ordered Hg0.25Cd0.75Te (P-43m), Li_Hg
functional: ML-DD-RSH-CAM
remark: further charges may be stable
trap level E_t − E_v (0/−): 0.03 eV

ordered In0.5Ga0.5N (Pmc21), Al_Ga
functional: ML-HSE06
remark: further charges may be stable
trap level E_t − E_v (0/−): 2.41 eV

Ca2SiTe4 (Pnma), V_Ca
functional: ML-HSE06
remark: further charges may be stable
trap level E_t − E_v (0/−): 0.66 eV

barium diselenide (C2/c), N_Se
functional: ML-r²SCAN+rVV10 with HSE06 band edges
remark: further charges may be stable
trap level E_t − E_v (0/−): 1.23 eV